Rough figures, taken from calculations and perturbed at random

Formula & Symmetry & System & Functional & Remark & Result \\
\hline
α-quartz SiO2 & P3221 & S on O's site next to Zr on Si's site & approximate HSE06 & some electrons of S_O–Zr_Si(-2) may be the host's own & -1/-2 ionization level above the VBM 6.94 eV \\
bixbyite In2O3 & - & S_O substitution & approximate HSE06 & - & energy of the +2/0 transition above the valence band top 1.28 eV \\
monoclinic ZrO2 & - & complex of carbon replacing an oxygen atom and yttrium at a zirconium site & approximate HSE06 & - & -1/-3 thermodynamic level (from VBM) 3.35 eV \\
Si2N2O & Cmc21 & C_N substitution next to N replacing an O atom & approximate HSE06 & - & transition level above valence band (+1/0) 1.05 eV \\
θ-Al2O3 & - & first-neighbour pair formed by an extra H atom between lattice sites and H at an interstitial site & approximate HSE06 & - & 0/-2 thermodynamic level (from VBM) 5.17 eV \\
monoclinic HfO2 & P21/c & Ta_Hf substitution beside S substituting for O & approximate HSE06 & a level of S_O–Ta_Hf may be missing & transition level above valence band (+1/0) 4.94 eV \\
bixbyite Y2O3 & - & vacant O site in the first coordination shell of the N-on-O substitution & approximate HSE06 & N_O–v_O(+6) has rearranged away from the named sites; N_O–v_O(+6) may not be converged; N_O–v_O(+5) may not be converged & E(+6/+5) − E_VBM 0.48 eV \\
silicon & - & Ga at a site normally held by Si in the first coordination shell of a single In atom replacing Si & approximate HSE06 & - & transition level for -1/-2 relative to the VBM 1 eV \\